We take the ML-estimated lattice part of the thermal conductivity of Na0.9Fe0.99AsOs0.01 to be 4.05 W m⁻¹ K⁻¹.